A fitted model's guesses (not calculations):

ML-r2SCAN+U run on Dy2Cu(SO4)2(TeO3)2 (space group P-1), at 300 K finished: isotopically pure lattice thermal conductivity = 2.23 W/mK
ML-r2SCAN+rVV10 run on Zn₃YLaTe₆ (space group R3, #146), temperature: 300 K finished: isotopically pure lattice thermal conductivity = 0.99 W/mK
ML-r2SCAN run on VSrSbO₆ (space group P3̄1c, #163), temperature: 300 K finished: isotopically pure lattice thermal conductivity = 4.0 W/mK
ML-r2SCAN+U run on LiNiTeO6 (space group C2), at 300 K finished: isotopically pure lattice thermal conductivity = 8.2 W/mK
ML-r2SCAN+rVV10 run on K₂SeI₆ (space group I4/m, #87), temperature: 300 K finished: isotopically pure lattice thermal conductivity = 0.36 W/mK
ML-r2SCAN+rVV10 run on Al₄MgSb₄S (space group R3m, #160), temperature: 300 K finished: isotopically pure lattice thermal conductivity = 17.5 W/mK
ML-r2SCAN run on WMg₂SrN₄ (space group Pmn2₁, #31), temperature: 300 K finished: isotopically pure lattice thermal conductivity = 10.0 W/mK
ML-r2SCAN run on Si₄Se₂SO (space group R3m, #160), temperature: 300 K finished: isotopically pure lattice thermal conductivity = 10.4 W/mK
ML-r2SCAN run on ZnCu₂SiTe₂S₂ (space group C2, #5) finished: lattice contribution to the thermal conductivity at room temperature (directional average, single isotope per element, r2SCAN + BTE) = 5.8 W/mK
ML-r2SCAN run on U₂CaSrBa₄O₁₂ (space group C2/c, #15), temperature: 300 K finished: isotopically pure lattice thermal conductivity = 1.25 W/mK
ML-r2SCAN+rVV10 run on ZnCaBaP₂ (space group Cmc2₁, #36), temperature: 300 K finished: isotopically pure lattice thermal conductivity = 2.64 W/mK
ML-r2SCAN+U run on nitrogen dioxide (space group Pnma, #62), temperature: 300 K finished: isotopically pure lattice thermal conductivity = 2.19 W/mK
ML-r2SCAN run on CdTiNi2Bi2 (space group I-42d), at 300 K finished: isotopically pure lattice thermal conductivity = 5.3 W/mK
ML-r2SCAN run on BiNaRb₂F₆ (space group C2/m, #12), temperature: 300 K finished: isotopically pure lattice thermal conductivity = 0.75 W/mK
ML-r2SCAN+rVV10 run on BiKTeSe (space group R3m, #160), temperature: 300 finished: lattice contribution to the thermal conductivity at room temperature (directional average, single isotope per element, r2SCAN + BTE) = 1.33 W/mK
ML-r2SCAN run on MgNiGe3O8 (space group R-3m), at 300 K finished: isotopically pure lattice thermal conductivity = 17.7 W/mK
ML-r2SCAN+rVV10 run on Ra2InGaS5 (space group P4/n), at 300 K finished: isotopically pure lattice thermal conductivity = 1.34 W/mK
ML-r2SCAN run on GaAg₂SiTe₂S₂ (space group P1, #1), temperature: 300 K finished: isotopically pure lattice thermal conductivity = 0.74 W/mK
ML-r2SCAN run on MgInHgTeS2 (space group Cc), temperature: 300 finished: lattice contribution to the thermal conductivity at room temperature (directional average, single isotope per element, r2SCAN + BTE) = 0.92 W/mK
ML-r2SCAN run on HgMgS₂ (space group I4̄2d, #122), temperature: 300 finished: lattice contribution to the thermal conductivity at room temperature (directional average, single isotope per element, r2SCAN + BTE) = 1.16 W/mK
ML-r2SCAN run on copper sulfate (space group C2/c, #15), temperature: 300 K finished: isotopically pure lattice thermal conductivity = 5.1 W/mK
ML-r2SCAN+rVV10 run on LaBi₃S₆ (space group P2₁/m, #11), temperature: 300 finished: lattice contribution to the thermal conductivity at room temperature (directional average, single isotope per element, r2SCAN + BTE) = 1.26 W/mK
ML-r2SCAN run on boron sulfide (space group R3̄c, #167) finished: lattice contribution to the thermal conductivity at room temperature (directional average, single isotope per element, r2SCAN + BTE) = 13.1 W/mK
ML-r2SCAN+rVV10 run on Ag₂GaCs₃S₄ (space group P3̄1m, #162), temperature: 300 K finished: isotopically pure lattice thermal conductivity = 0.50 W/mK